Estimates, from a fitted model

Columns: ML-estimated volume per atom [Å³]; ML-estimated maximum zone-centre phonon frequency [wavenumbers]
cubic SrCa$_{13}$ (No. 226) is 44.2 176
La$_2$Mg$_5$Si is 25.4 291
S$_3$Sn is 22.6 441
PrCrCl4 is 24.5 316
SrIr2C2 is 15.49 1126
BeSiTe$_3$ is 27.9 608
RbTa2GeSe10 is 27.4 329
Ca$_4$Ir$_8$Al$_7$ is 17.98 398